ML-r2SCAN meta-GGA gives HfFe2Cu2B (hafnium iron copper boride) (space group C2) a bulk modulus K of 166 GPa. ML-r2SCAN meta-GGA predicts that GaN$_2$Sc$_3$ (space group P6$_3$/mmc, #194) has a bulk modulus K of 139 GPa.